Machine-learning estimates, not calculations

With ML-r2SCAN+rVV10, we obtain for magnesium(0001)/Ti-terminated pentatitanium trisilicide (0001) (Mn5Si3 structure) (remark: this method has passed no lab check, and failed one on pairs that react) a work of separation of 1.81 J/m2.

With ML-r2SCAN+rVV10, we obtain for indium(110) on top of arsenic telluride (100) (remark: this method failed a lab check: work of separation) a work of separation of 0.46 J/m2.

Calculations on Pm-3m HoTl(110) on P63/mmc Zn(0001) with ML-r2SCAN+rVV10 yield a work of separation of 1.65 J/m2.

Calculations on Fm-3m Rb2O(111) on P-3m1 MgI2(0001) with ML-r2SCAN+rVV10 yield a work of separation of 0.22 J/m2.

Calculations on Pm-3m BaMoO3(100) on Pm-3m NbIr3(110) with ML-r2SCAN+rVV10 yield a work of separation of 3.08 J/m2.

With ML-r2SCAN+rVV10, we obtain for lead(001)/dinickel boride (112) (CuAl2 structure) (remark: this method has passed no lab check, and failed one on pairs that react) a work of separation of 2.18 J/m2.

With ML-r2SCAN+rVV10, we obtain for SrAg5(11-21) on top of Cs2PtC2(11-20) (remark: this method failed a lab check: work of separation) a work of separation of 0.84 J/m2.

With ML-r2SCAN+rVV10, we obtain for vanadium aluminum carbide (10-10) on top of GaO2H(100) (remark: this method failed a lab check: work of separation) a work of separation of 1.03 J/m2.

With ML-r2SCAN+rVV10, we obtain for osmium(0001) on top of trigonal silica(01-11) (remark: this method failed a lab check: work of separation) a work of separation of 2.05 J/m2.

Calculations on Ta2Se(001) on top of tantalum carbide (100) with ML-r2SCAN+rVV10 yield a work of separation of 0.85 J/m2.

With ML-r2SCAN+rVV10, we obtain for LaCd(110) on top of NbIr(101) a work of separation of 2.82 J/m2.

Calculations on niobium carbide (100) on top of AlInP2(112) [zincblende (110)] with ML-r2SCAN+rVV10 (remark: this method failed a lab check: work of separation) yield a work of separation of 0.92 J/m2.